Estimates, from a fitted model

ML-estimated direct band gap [eV]
Rb0.9K0.1Er2AsS7: 2.85
In₅NC₃: 1.18
Ni0.3V1.7O3: 1.21
GaO: 3.84
MoS₃: 1.62
Ba₀.₃Sr₀.₇HfN₂ [P4/nmm, #129]: 2.15
BeAu2O4 [P-42m]: 2.24
BiSeI₀.₉₇Cl₀.₀₃: 1.35
AgGa2PSe2: 1.63
Cs₂AgBiBr₃.₉I₂.₁: 2.39
NdY₂N₃: 1.33
SrTmAgS₃: 2.94
LiSb3Te2O12: 4.34
Ga₄S₃: 2.17
Fe₁.₅₆V₀.₄₄O₃: 1.76
Nd2(MoO4)3: 4.55
(CF₃NF₃)₃Bi₂I₉: 3.06
Sr₂Zn₅SiAs₆: 1.22
Zr₄Se₉: 1.51
RbLuMo₂O₈: 4.68
TaSeCl9: 3.29
Co₁.₀₃P₀.₉₇O₃: 3.67
SrYTlSe₃: 2.44
La2SN2Pb2F6: 3.92
CuK₂O₄: 2.21
BaErCuSe₃: 2.17
Mg₁₃As₃P₂N₉: 2.64
Sm₂S₀.₆Se₂.₄: 1.69
SrYAgTe₃: 1.60
AlAs₀.₇P₀.₃: 2.35
Cs₂AgBiBr₅.₀₅I₀.₉₅: 2.50
SrDyAgSe₃: 2.40